Approximate values from a learned model for possibly hypothetical materials (not calculations):

Formula & Symmetry & System & Method & Remark & Result \\
\hline
Ta$_{10}$Ga$_{20}$Te$_{18}$Se$_{27}$ & P-1 & calculated at 300 K & ML-r2SCAN+U & - & isotopically pure lattice thermal conductivity 4.2 W/(m K) \\
Ti$_6$GeBi$_2$ & P-62m & - & ML-r2SCAN+rVV10 & - & mean linear thermal expansion at 300 K 9.8 ppm/K \\
Ga$_2$AsP & P-4m2 & samarium incorporated on the gallium sublattice, defect formation energy minimized over growth conditions & ML-r2SCAN with HSE06 band edges & further charges may be stable & formation energy with Fermi level in mid gap 2.61 eV \\
TlCrO$_3$ & Pnma & (100) surface plane, from the bulk band edges & ML-r2SCAN+U & - & ionization potential 5.83 eV \\
LaOF(100) grown on AuBr(001) & - & - & ML-r2SCAN+rVV10 & this method failed a lab check & work of separation 0.29 J/m² \\
YB$_6$ & I4/m & - & ML-DFT (r2SCAN) & - & bulk modulus 176 GPa \\
YRuAl3 & Pm-3m & - & ML-DFT (r2SCAN) & - & predicted band gap 0.00 eV \\
SrIn$_2$O$_4$ & Pnma & iron incorporated on the indium sublattice & ML-DD-RSH-CAM & further charges may be stable & transition level above valence band (+1/0) 1.34 eV \\